Tl(0001) on YTaO4(010) (M′-fergusonite structure) / ML-r2SCAN+rVV10 / equilibrium interfacial distance d0: 2.76 Å
Zn(0001)/In2O3(11−20) (corundum structure) / ML-r2SCAN+rVV10 / equilibrium interfacial distance d0: 2.08 Å